Estimates, from a fitted model

For each compound: ML-estimated fundamental band gap [eV]; ML-estimated bulk modulus [GPa]; ML-estimated fusion temperature [K]; ML-estimated Young modulus [GPa]
Bi2S0.69W0.31O6 3.2 55 1089 72
Zn<sub>5</sub>Pt<sub>9</sub>Se<sub>6</sub>NCl<sub>13</sub> 1.7 37.5 869 38.3
Bi<sub>2</sub>Te<sub>0.39</sub>Se<sub>2.61</sub> 0.30 42.1 961 51
Ca0.9Cd0.1F2 (Fm-3m) 9.7 84 1553 104
K<sub>2</sub>Pb<sub>3</sub>C<sub>3</sub>O<sub>9</sub>Cl<sub>2</sub> 4.1 36.9 1008 43.2
Ba(InTe<sub>2</sub>)<sub>2</sub> 1.5 21.6 1159 33.8
FeSbSe 0.26 101 1300 202
Eu<sub>1.9</sub>Ho<sub>0.1</sub>O<sub>3</sub> 4.2 133 2382 145
Rb<sub>0.03</sub>Cs<sub>0.97</sub>PbCO<sub>3</sub>F (P-6m2) 4.2 34.8 917 41.4
Nb2Tl3CuS12 1.2 29.1 923 36.4
TiTeH<sub>6</sub>O<sub>8</sub> 3.9 39.0 677 59
CsAs<sub>2</sub>O<sub>4</sub>Cl 4.1 18.1 726 28.9
CeSeF 2.1 86 1973 108
In<sub>3.8</sub>Ga<sub>0.2</sub>Cu<sub>2</sub>Te<sub>7</sub> 1.0 33.6 1017 45.1
Cs2OsI6 1.1 11.6 745 13.8
SrBrI 5.5 25.4 944 29.2
CdGa<sub>2</sub>Se<sub>2</sub>S<sub>2</sub> (R-3m) 2.8 43.2 1288 56
SrK<sub>2</sub>SnSe<sub>4</sub> 2.5 21.0 1181 30.0
Mg<sub>0.95</sub>Ni<sub>0.05</sub>O 5.8 162 2781 306
Ce2S2.9Te0.1 1.7 71 2101 86
Al<sub>0.95</sub>Fe<sub>0.05</sub>F<sub>3</sub> 6.1 41.1 1139 120
KCuGeSe<sub>3</sub> 1.5 25.5 875 33.6
Nd<sub>4</sub>SiO<sub>8</sub> 5.3 139 2293 150
SrAg<sub>2</sub>SnS<sub>4</sub> 1.6 40.4 1168 41.0